# Properties predicted by machine learning for materials that may not exist (not first-principles results)

Task: estimate the ML-DFT (r2SCAN) result for a neutral missing N atom (V_N) in WCaSr2N4 (space group Pmn2_1) (nitrogen-rich environment).
Answer: E_f 3.41 eV

Q: What does an ML model of the study of adsorption in HSE06+D4 (starting from r2SCAN+rVV10's structures) give for the (001) face of GaCuNb (space group Amm2)?
A: The adsorption energy E_ads of CO calculated using HSE06 with the D4 dispersion correction is -2.23 eV.

Task: estimate the ML model of a dielectric-dependent hybrid + SOC result for the junction between Y0.5Bi0.5Sc0.75Lu0.25O3 and KNbO3, coherently strained to (001)-oriented KTa0.25Nb0.75O3 (remark: this method failed a lab check).
Answer: Ev(first layer) - Ev(second layer) 0.84 eV

Q: What does ML-r2SCAN+rVV10 with HSE06 band edges give for I41md NbP(001) on Fm-3m KCl(100) (remark: this method failed a lab check)?
A: The barrier height ΦBn is 0.89 eV.

Q: What does ML-DFT (r2SCAN) give for Hf6Rh7Ga16 (space group Fm-3m)?
A: The bare plasma frequency ωpl is 2.57 eV.

Q: What does ML-DFT (r2SCAN) give for VMn3Te2S2 (space group Cmm2)?
A: The low-frequency dielectric constant is 9.8.

Task: estimate the ML-r2SCAN+rVV10 result for Be11Mg3Te14 (space group P-4m2) (temperature: 300).
Answer: directionally averaged lattice thermal conductivity κl at 300 K for a monoisotopic composition (Peierls–Boltzmann equation, r2SCAN) 20.4 W m⁻¹ K⁻¹

Q: What does ML-DFT (r2SCAN) give for SnGa3In (space group P-1)?
A: The predicted Eg is 0.00 eV.

Q: What does ML-RPBE give for the (111) face of ZrSiAs (space group F-43m)?
A: The ΔE_N (RPBE) is -0.49 eV.

Task: estimate the ML-r2SCAN with HSE06's shift result for non-crystalline aluminum magnesium silicon calcium oxynitride (Al0.44Mg0.35Si0.13Ca0.08O1.067N0.188) (remark: a learned potential made the glass; this method failed a lab check).
Answer: predicted Tauc optical gap 4.66 eV

Task: estimate the ML-r2SCAN+rVV10 result for a neutral missing As atom (V_As) in As2Se3 (arsenic triselenide) (space group P2_1/m) (arsenic-rich environment).
Answer: E_f 1.08 eV

Task: estimate the ML-DFT (r2SCAN) result for Sr5Zn20Si6Sn9 (space group P-31m).
Answer: elastic shear modulus 32.7 GPa